## amorphous P44Ti33B23 oxide
ML-r2SCAN results
remark: a learned potential made the glass
static dielectric constant: 9

## In7Ir9O24 (space group C2/m)
ML-HSE06 results
predicted band gap: 1.3 eV

## SiSb₂WO₈ (space group C2/m, no. 12)
ML-HSE06 results
predicted band gap: 2.6 eV

## Cu14Sn2Pb4S21 (space group P4/mmm), (110) surface
ML-r²SCAN+rVV10 results
surface energy: 0.5 J/m²